crystal; space group; case; theory; remark; result
β-Ga0.5Al1.5O3/β-Ga1.75In0.25O3 heterostructure, coherently strained to (010)-oriented β-Al0.5In0.25Ga1.25O3; -; -; an ML model of a dielectric-dependent hybrid + SOC; this method failed a lab check; conduction band step from β-Al1.5Ga0.5O3 to β-In0.25Ga1.75O3 -1.65 eV
Na3As; Fm-3m; -; ML-r2SCAN+rVV10; -; conduction-band effective mass 0.113 mₑ
C; P63/mmc, hexagonal; dilute Si solute; ML-r2SCAN+rVV10; -; dissolution energy from the elemental solute 4.62 eV
DyC3IOF12; R-3m, rhombohedral; point defect N_O, in the growth that favours it most; ML-r2SCAN with HSE06 band edges; further charges may be stable; defect formation energy at mid-gap 2.56 eV
a-Te42As34Ge24; -; -; ML-r2SCAN+D3; a learned potential made the glass; formation energy 0.09 eV per atom
BaLaCo4As4; P4/mmm; -; ML-r2SCAN; -; E_form -0.70 eV per atom
amorphous In52Al31Ti17 oxide; -; -; ML-r2SCAN; a learned potential made the glass; static relative permittivity 15.3
In2TlCsTe3(131) surface; C2/m, monoclinic; -; ML-r2SCAN+rVV10; -; ionisation energy 4.45 eV